# ML estimates for real and hypothetical materials

[ML-HSE] zirconium(IV) selenide (P-3m1), Zr-site Nb (NbZr) (remark: further charges may be stable): transition level above valence band (0/-1) = 0.81 eV
[ML-HSE06 with spin–orbit coupling] In0.625Al0.1875Ga0.1875P/ZnTe0.75S0.25 on a (110) GaAs substrate (remark: this method failed a lab check): electron barrier from the first layer into the second = 0.21 eV
[ML-r²SCAN+rVV10] LiCdAs (lithium cadmium arsenide) (F-43m), (331)-oriented surface: surface energy = 0.73 J/m²
[ML-r²SCAN+rVV10] MgGa2GeN4 (I-42m): estimated band gap = 2.66 eV
[ML-r²SCAN] a-Fe–Hf–B (66 at.% Fe, 23 at.% Hf and 11 at.% B) (remark: a learned potential made the glass; the modulus is about 15% above a fully relaxed glass's): Young's modulus = 132 GPa
[ML-r²SCAN] CaGa4O7 (P63/m): electronic permittivity = 3.44
[ML-r²SCAN+rVV10] orthorhombic Ru5Si3(010) with a cubic BP(110) overlayer (remark: this method failed a lab check): work of separation = 3.22 J/m²
[ML-r²SCAN+rVV10] ScNb3N6 (P-1): formation energy = -1.36 eV per atom
[ML-r²SCANh] ZnAl6GeP8 (Cm) (remark: without LO-TO splitting): highest zone-center phonon = 462 cm⁻¹
[ML-r²SCAN+rVV10] Co(0001) on PtSi(210) (MnP structure) (remark: this method failed a lab check): work of separation = 3.16 J/m²
[ML-HSE06 with spin-orbit coupling] TiLi2Bi2 intermetallic (P4/nmm): estimated band gap = 0.00 eV
[ML-r²SCAN] Ru with Ta in solid solution (600 K): free energy of segregation to grain boundaries = -0.26 eV
[ML-r²SCAN] columbium (Im-3m), Ti in dilute solid solution: heat of solution from its element = 0.20 eV
[ML-r²SCAN with HSE06 band edges] BaGeTeO6 (P312), Ba-site La (LaBa), in the growth regime where the defect forms most readily (remark: further charges may be stable): formation energy with Fermi level in mid gap = -0.27 eV
[ML-r²SCAN] Mg5GaAl intermetallic (P4/mmm): plasma frequency = 6.07 eV
[ML-r²SCAN+rVV10 with HSE06 band edges] I4/mcm Mo2B(211) on P42/mnm FeGa3(111) (remark: this method failed a lab check): electron barrier = 0.31 eV
[ML-r²SCAN] CaBi2O4 (Pnma): bulk modulus = 52 GPa
[ML-r²SCAN+rVV10 with HSE06 band edges] silicon(IV) selenide (P2_1/c), Se-site As (AsSe) (remark: further charges may be stable): transition level above valence band (0/-1) = 1.71 eV
[ML-r²SCAN] Li2Ca(HF2)F4 (C2/m): electron effective mass = 12.6 electron masses
[ML-r²SCAN] TiRuRhZn intermetallic (P4mm): estimated band gap = 0.00 eV
[ML-r²SCAN+rVV10] non-crystalline In–Ge–As (17 at.% In, 53 at.% Ge and 30 at.% As) (remark: a learned potential made the glass): density = 5.62 g/cm³
[ML-r²SCAN] Cs2PtAs (Cmcm): bulk modulus = 20.6 GPa
[ML-r²SCAN+rVV10 with HSE06 band edges] Pt(001) on MgO(001) (rock salt structure): electron barrier = 4.21 eV
[ML-r²SCAN+rVV10] CuAu(101) bonded to ScB2(10−11) (remark: this method failed a lab check): work of separation = 2.78 J/m²